These calculated values have been blurred a little, so none is exact.

Checked the approximate r²SCAN activation energy of diffusion for vacancy-assisted diffusion of substitutional Ru on Nb sites in Nb and got 4.17 eV.
For the activation energy of diffusion for vacancy-assisted diffusion of substitutional Si on Rh sites in Rh, the approximate r²SCAN value is about 2.78 eV.
Modelling vacancy-assisted diffusion of substitutional Zr on Mo sites in Mo with approximate r²SCAN, one finds that the activation energy of diffusion is 4.10 eV.
The activation energy of diffusion obtained with approximate r²SCAN for vacancy-assisted diffusion of substitutional Cu on W sites in W is about 4.94 eV.
Approximate r²SCAN | vacancy-assisted diffusion of substitutional Mg on Ag sites in Ag | activation energy of diffusion | about 1.5 eV
This section concerns vacancy-assisted diffusion of substitutional Co on Rh sites in Rh, whose activation energy of diffusion in approximate r²SCAN is 3.20 eV.
Q: What is the approximate r²SCAN activation energy of diffusion for vacancy-assisted diffusion of substitutional Zr on Pt sites in Pt? A: 2.1 eV.
Question: For vacancy-assisted diffusion of substitutional Ag on Rh sites in Rh, what is the activation energy of diffusion in approximate r²SCAN? Answer: 2.74 eV.
Applied to vacancy-assisted diffusion of substitutional Si on Ta sites in Ta (Im-3m, bcc), approximate r²SCAN gives the activation energy of diffusion as about 3.63 eV.
In the approximate r²SCAN description of vacancy-assisted diffusion of substitutional Zr on Pt sites in Pt, the activation energy of diffusion is about 2.22 eV.
With the approximate r²SCAN functional, the activation energy of diffusion for vacancy-assisted diffusion of substitutional Zn on Ni sites in Ni works out to about 2.57 eV.
For vacancy-assisted diffusion of substitutional Ni on W sites in W, we find the approximate r²SCAN activation energy of diffusion to be 5.11 eV.
The activation energy of diffusion that approximate r²SCAN assigns to Zn migration by the vacancy mechanism in Rh (Fm-3m, fcc, on Rh's site, paired with a vacancy of Rh) is 4.0 eV.
For a system consisting of vacancy-assisted diffusion of substitutional W on Al sites in Al, the approximate r²SCAN activation energy of diffusion is 3.78 eV.
Our approximate r²SCAN estimate of the activation energy of diffusion for vacancy-assisted diffusion of substitutional Ga on Mo sites in Mo is 4.24 eV.
The entry for vacancy-assisted diffusion of substitutional Zr on Ni sites in Ni records the approximate r²SCAN activation energy of diffusion as about 2.25 eV.
When vacancy-assisted diffusion of substitutional Cu on W sites in W is treated with approximate r²SCAN, the activation energy of diffusion is 5.0 eV.
Evaluating the activation energy of diffusion for vacancy-assisted diffusion of substitutional Zn on Mo sites in Mo with approximate r²SCAN gives about 4.37 eV.
